Output of a DFT surrogate for possibly hypothetical materials (not simulated directly)

Hg3SiSe2F6 in P-3m1 by ML-r²SCAN+rVV10 -> me* 0.62 mₑ
amorphous P21Ge32As39Se8 by ML-r²SCAN+rVV10 (remark: a learned potential made the glass) -> volumetric mass density 4.56 g/cm3
Y2Ag2Al in Immm, (110) surface by ML-r2SCAN meta-GGA -> work function 3.43 eV
PrCd(110)/silicon(110) stack, lattice match 2 by ML-r²SCAN+rVV10 (remark: this method failed a lab check) -> work per unit area to separate the interface into two free surfaces 2.50 J m⁻²
Be3Tl2Se6 in C2 by ML-G0W0 with spin-orbit coupling -> estimated energy band gap 1.67 eV
osmium(0001)/strontium orthotitanate (001) by ML-r²SCAN+rVV10 with HSE06 band edges -> ΦBn 1.01 eV
a-Zr23Sr22.1O28.6N26.4 by ML-r2SCAN meta-GGA (remark: a learned potential made the glass) -> low-frequency dielectric constant 18.7
film of RuTa on a-SiO2 by ML-r2SCAN meta-GGA (remark: a learned potential made the glass; this method failed a lab check) -> effective metal work function 4.14 eV
Ba2PdO4 in I4_1/acd by ML-r2SCAN meta-GGA -> E_f -1.96 eV atom⁻¹
MoCo2Rh in Pnma by ML-r2SCAN meta-GGA -> bare plasma frequency ωpl 2.74 eV
Ba4HfAs4 in P42/nmc by ML-r²SCAN+rVV10 -> me* 0.68 mₑ
ZnTe0.25S0.75/Mg0.625Zn0.375Se, coherently strained to (001)-oriented InP by ML-HSE06 with spin–orbit coupling (remark: this method failed a lab check) -> conduction band discontinuity ΔEc (positive if higher in Zn0.375Mg0.625Se) 0.24 eV